Estimated by a model fitted to DFT

Crystal & Symmetry & Case & Method & Result \\
\hline
monoclinic HfO2 & - & interstitial F beside P replacing a Hf atom & ML-predicted HSE06 & energy gain upon P_Hf(+1) + F_i(0) → P_Hf–F_i(+1) 0.58 eV \\
4H-SiC & - & interstitial Cr next to one P atom in place of a host Si atom & ML-HSE06 & stabilization energy of the pair in P_Si(+1) + Cr_i(+2) → P_Si–Cr_i(+3) -1.02 eV \\
α-quartz SiO2 & - & Li on Si's site next to Se on O's site & ML-estimated HSE06 & binding energy of the complex formed via Li_Si(0) + Se_O(0) → Li_Si–Se_O(0) 5.22 eV \\
wurtzite AlN & P63mc & complex of a Mo_Al substitution and substitutional Sc on the Al sublattice & ML-HSE06 & binding energy (positive if they attract) (Fermi level at the valence band's top) -0.05 eV \\